Formula, Symmetry, Case, Theory, Remark, Result
monolayer α-In2Se3 (octahedral In down) on Sb(01-12), -, -, ML-r2SCAN+rVV10, -, unrelaxed W_sep 0.36 J m⁻²
Sc8Ni2Ag, "C2/m, no. 12", -, ML-DFT-r2SCAN, -, unscreened plasma frequency 1.63 eV
non-crystalline In27.8B15O43.5N13.7, -, -, ML-r2SCAN+rVV10, a learned potential made the glass, Young's modulus E 97 GPa
Mg2SeCl2, P-3m1, -, ML-DFT-HSE06, -, estimated energy gap 4.35 eV
titanium cobalt antimonide (110)/cubic germanium telluride (100) interface, -, -, ML-r2SCAN+rVV10 with HSE06 band edges, -, barrier height for holes going from TiCoSb to GeTe -0.84 eV
non-crystalline W-Nb-Zn-Ga-O (cation ratio W:Nb:Zn:Ga = 65:24:7:4), -, -, ML-r2SCAN+rVV10, a learned potential made the glass, formation energy per atom -2.32 eV per atom
(10-1) BaSr4Au2 surface, "P21/m, no. 11", -, ML-DFT-r2SCAN, -, work function φ 2.50 eV
ZnCr2S4, "C2/m, no. 12", absolute temperature 300 K, ML-DFT-r2SCAN, -, isotopically pure κph 3.7 W/(m·K)
(104) Ga4Zr2Ti3Al19 surface, "P4/mmm, no. 123", -, ML-r2SCAN+rVV10, -, work function φ 4.35 eV
WNiP, "Pnma, no. 62", -, ML-DFT-r2SCAN, -, bulk elastic modulus 269 GPa
BaAu2SnS4, "C2221, no. 20", La substituting for Ba (La(Ba)), ML-r2SCAN+rVV10 with HSE06 band edges, further charges may be stable, (+1/0) donor level above the valence band 1.40 eV
Ti3WAl2, P-3m1, -, ML-DFT-r2SCAN, -, unscreened plasma frequency 1.79 eV
CsCrP2O7, "P21/c, no. 14", -, ML-r2SCAN+U, -, ΔEf -2.57 eV per atom
InAs0.125P0.875/Hg0.4375Zn0.25Mg0.3125S0.3125Se0.6875 on Zn0.125Cd0.875Se(001), -, -, ML-HSE06 + SOC, this method failed a lab check, barrier height for electrons going from InAs0.125P0.875 to Hg0.4375Zn0.25Mg0.3125S0.3125Se0.6875 -0.20 eV
CaGa2As2(20-25)/SrIn2P2(0001) interface, -, -, ML-r2SCAN+rVV10 with HSE06 band edges, -, barrier height for holes going from CaGa2As2 to SrIn2P2 0.71 eV
Th6In2GaPd6, "P4/mbm, no. 127", -, ML-DFT-r2SCAN, -, unscreened plasma frequency 2.82 eV